crystal, space group, case, method, result
monoclinic InBiS3, Cm, -, ML-HSE06, predicted band gap 1.96 eV
monoclinic Ag2CdPtSe2S2, C2, "Ag vacancy diffusion, ion charge: 1, path: the easiest", ML-HSE06 on a learned potential's paths, migration barrier 0.41 eV